Crystal  Symmetry  Case  Functional  Remark  Result
BaFe2O3  C2/c  -  ML-DFT (r2SCAN)  -  conduction-band effective mass 0.97 mₑ
Si19.8Al9.7B6.5O64 glass  -  -  ML-r2SCAN+rVV10  a learned potential made the glass  formation energy E_f -2.92 eV/atom
Ba3Ce3Ag2PbS11  P3  -  ML-r2SCAN+rVV10  -  shear modulus 24.4 GPa
monolayer InSe contacted by Pt(110)  -  -  ML-r2SCAN+rVV10 with HSE06 band edges  this method failed a lab check  barrier height Φ_Bn 0.59 eV
Ho3Al3Mo2O12  P-1  -  ML-r2SCAN+U  -  shear modulus 96 GPa
Rb2HgNpF6  R3  -  ML-r2SCAN+rVV10  -  hole effective mass m_p* 12.4 mₑ
(210)-oriented Al2Se2Te surface  Cmc2_1  from the bulk band edges  ML-r2SCAN+rVV10  -  ionization potential 6.14 eV
CrH6K3O6  R-3c  -  ML-r2SCAN+U  -  shear modulus 15.0 GPa
NiS6F2  C2/m  at 300 K  ML-DFT (r2SCAN)  -  κ_lat without phonon-isotope scattering 1.57 W/(m K)
InLa4NbO10  Pnna  -  ML-r2SCAN+rVV10  -  E_form -3.36 eV/atom
Ca3MoO6  R-3  Mo vacancy (V_Mo)  ML-r2SCAN with HSE06 band edges  further charges may be stable  (0/-) CTL above the VBM 2.11 eV
Sr2Ca3Si5  Cmcm  (100) surface  ML-DFT (r2SCAN)  -  work function 3.03 eV